ML estimates for possibly hypothetical materials

Formula; Symmetry; Theory; Remark; Result
potassium copper silver sulfide (K4CuAgS8); P2_1/m; ML-r2SCAN+rVV10; -; E_f -0.72 eV atom⁻¹
InAs(100) contacted by hexagonal La(0001); -; ML-r2SCAN+rVV10 with HSE06 band edges; this method failed a lab check; n-type SBH -0.37 eV